compound	space group	method	result
Tb₃Pt₂Ga₉ intermetallic	P4̄n2	ML-r2SCAN	rms Fermi velocity 5.27 ×10⁵ m/s
Ag₂AuPS₄	I4̄	ML-r2SCAN+rVV10	hole mass (in the ab plane) 1.17 m_e
Hg₃S₂F₂	I2₁3	ML-r2SCAN	isochoric specific heat at 298 K 0.228 J/(g K)
Nb₃Ga₂B₁₀Ir₄	Pmmn	ML-r2SCAN	states at the Fermi level 0.228 per eV per atom